Surrogate-model predictions

rhombohedral MoS2(0001) covered by ZrRh3(111) by surrogate r²SCAN+rVV10 (remark: this method failed a lab check: work of separation) -> work of separation 2 J/m²